Estimates for ideal, clean interfaces

ML-r²SCAN+rVV10 run on interface between aluminum(111) and molybdenum mononitride (10−10) (δ-MoN type) (remark: this method has passed no lab check, and failed one on pairs that react) finished: interfacial work of separation = 2.22 J m-2
ML-r²SCAN+rVV10 run on Fddd SrN6(001) on Pca21 PtGeSe(100) finished: interfacial work of separation = 0.56 J m-2